Estimates, from a fitted model

Columns: ML-estimated band gap E_g [eV]; ML-estimated enthalpy of formation [eV atom⁻¹]; ML-estimated static dielectric constant; ML-estimated characteristic Debye temperature [K]
Cl$_{0.92}$Br$_{0.08}$ 3.0 -0.15 3.5 149
copper indium gallium selenide Cu$_{0.78}$In$_{0.19}$Ga$_{0.81}$Se$_2$ 1.5 -0.59 11 245
Ag$_2$SnTeO$_6$ 2.1 -1.1 13 321
monoclinic Na$_6$Si$_2$S$_7$ (C2/c, No. 15) 3.7 -1.3 8 297
gallium zirconium nitride Ga$_{0.9989}$Zr$_{0.0011}$N 3.4 -0.75 10 633
NdCaAsO 1.8 -2.5 21 326
aluminum indium phosphide Al$_{0.33}$In$_{0.67}$P 2.2 -0.49 11 349
terbium magnesium zinc antimonide TbMg$_2$ZnSb$_3$ 0.37 -0.61 23 240